Machine-learning estimates, not calculations

Task: estimate the ML-estimated HSE06 result for a Cr_i interstitial paired with an extra, interstitial Fe atom in cubic BN (remark: shallow levels aren't counted).
Answer: +2/+1 level, VBM-referenced 3.08 eV

Q: What does ML-predicted HSE06 give for a complex of a hafnium atom occupying a gallium site and hafnium at a gallium site in wurtzite GaN (remark: shallow levels aren't counted)?
A: The transition level above valence band (+2/+1) is 2.99 eV.

Q: What does ML-predicted r2SCAN give for Re(Al) diffusing via V(Al) in charge state +1 in wurtzite AlN?
A: The migration barrier is 3.09 eV.

Task: estimate the ML-predicted HSE06 result for In substituting for Hf and the Nb_Hf substitutional defect on neighbouring sites in monoclinic HfO2 (P21/c).
Answer: charge-conserving binding energy for In_Hf(0) + Nb_Hf(+1) → In_Hf–Nb_Hf(+1) 0.12 eV

Q: What does ML-predicted HSE06 give for a nearest-neighbor pair of Sn on the C site and Al substituting for C in 3C-SiC?
A: The defect-pair binding energy for Al_C(+2) + Sn_C(+1) → Al_C–Sn_C(+3) is 0.58 eV.

Q: What does ML-HSE06 give for one Zr atom in place of a host Ge atom adjacent to Hf at a site normally held by Ge in alpha-quartz GeO2 (P3121)?
A: The association energy for Hf_Ge(0) + Zr_Ge(+1) → Hf_Ge–Zr_Ge(+1) is 0.42 eV.

Task: estimate the ML-estimated HSE06 result for a complex of a Ga atom occupying a W site and Ta substituting for W in 2H-WS2 (P63/mmc) (remark: shallow levels aren't counted).
Answer: transition level above valence band (-2/-3) 1.04 eV

Q: What does surrogate r2SCAN give for the 0 state of W interstitial in GaAs (zinc-blende)?
A: The migration barrier is 1.28 eV.